{"formula": "NP3", "sg": "R-3m, rhombohedral", "xc": "ML-r2SCAN+rVV10, quasi-harmonic to first order", "mean linear thermal expansion coefficient at 300 K from r2SCAN [×10⁻⁶ K⁻¹]": 9.9}
{"formula": "Hf2CoAs", "sg": "P-3m1, trigonal", "xc": "ML-r2SCAN meta-GGA", "free-carrier plasma frequency [eV]": 2.84}
{"formula": "In3Ta3O6(BO3)2", "sg": "P-62m", "xc": "ML-r2SCAN meta-GGA", "formation energy [eV atom⁻¹]": -2.47}
{"formula": "Mg8Zn3O11", "sg": "R-3m, rhombohedral", "xc": "ML-HSE06 hybrid DFT", "estimated band-gap energy [eV]": 4.82}
{"formula": "96ZrO2-4HfO2 glass (mol%)", "xc": "ML-r2SCAN with HSE06's shift", "remark": "a learned potential made the glass; this method failed a lab check", "estimated Tauc-plot optical bandgap [eV]": 5.04}
{"formula": "Cs3BaCl5", "sg": "I4/mcm, tetragonal", "xc": "ML-r2SCAN+U", "shear modulus of elasticity [GPa]": 8.7}
{"formula": "95Al2O3-5Nb2O5 glass (mol%)", "xc": "ML-r2SCAN+rVV10", "remark": "a learned potential made the glass", "Young's modulus [GPa]": 162}
{"formula": "Al4PAuC2", "sg": "P2/m, monoclinic", "xc": "ML-r2SCAN meta-GGA", "formation energy [eV atom⁻¹]": -0.27}
{"formula": "PbNb3Se6", "sg": "P63/mcm", "xc": "ML-r2SCAN+rVV10", "free-carrier plasma frequency [eV]": 2.00}
{"formula": "Pb(110) contact to single-layer MoSSe (Se side down)", "xc": "ML-r2SCAN+rVV10 with HSE06 band edges", "remark": "this method failed a lab check", "n-SBH [eV]": 0.55}
{"formula": "amorphous Ge38Si8Se54", "xc": "ML-r2SCAN+D3", "remark": "a learned potential made the glass", "energy of formation [eV atom⁻¹]": -0.19}
{"formula": "Ge4Se58Te38 glass", "xc": "ML-r2SCAN with HSE06's shift", "remark": "a learned potential made the glass; this method failed a lab check", "estimated Tauc-plot optical bandgap [eV]": 0.84}
{"formula": "CuC2N3", "sg": "Cmcm, orthorhombic", "case": "Zn substitutional on Cu (ZnCu)", "xc": "ML-HSE06 hybrid DFT", "remark": "further charges may be stable", "charge-state transition level (0/1+) referenced to the VBM [eV]": 2.60}
{"formula": "AlGaN2(000-1) contacted by Sc5Sn3", "xc": "ML-r2SCAN meta-GGA", "interfacial energy σ [J/m2]": -0.21}
{"formula": "NaMg6InO8", "sg": "Pmm2, orthorhombic", "xc": "ML-HSE06 hybrid DFT", "ε_∞": 3.20}
{"formula": "Pu2Tl5Pt3Rh5O20", "sg": "P-1", "xc": "ML-r2SCAN meta-GGA", "high-frequency dielectric constant ε_∞ (r2SCAN)": 10.6}
{"formula": "Be2SiC2", "sg": "P4_2/nmc, tetragonal", "xc": "ML-HSE06 hybrid DFT", "estimated band-gap energy [eV]": 1.67}
{"formula": "C2MnIn", "sg": "Fm-3m", "xc": "ML-r2SCAN, quasi-harmonic to first order", "mean linear thermal expansion coefficient at 300 K from r2SCAN [×10⁻⁶ K⁻¹]": 12.6}
{"formula": "Zn2GeTe14Mo2O51", "sg": "P21/c", "xc": "ML-r2SCAN meta-GGA", "shear modulus of elasticity [GPa]": 88}
{"formula": "monolayer SnS2 on Ti(0001)", "xc": "ML-r2SCAN+rVV10 with HSE06 band edges", "remark": "this method failed a lab check", "n-SBH [eV]": 1.11}
{"formula": "ZnTiO3", "sg": "R-3", "case": "Ti and Zn on each other's sites, charge: 0", "xc": "ML-r2SCAN meta-GGA", "formation energy of a close antisite pair [eV]": 0.97}
{"formula": "Pm-3m CoGa(110) on P3121 Te(10-10)", "xc": "ML-r2SCAN+rVV10", "remark": "this method failed a lab check", "work of separation (WoS) [J/m2]": 1.40}
{"formula": "H19C22N5O9", "sg": "P21/c", "xc": "ML-r2SCAN meta-GGA", "hole effective mass [m0]": 11.3}
{"formula": "Pr2HfS5", "sg": "Pnma, orthorhombic", "xc": "ML-r2SCAN meta-GGA", "electron effective mass m* [m0]": 0.72}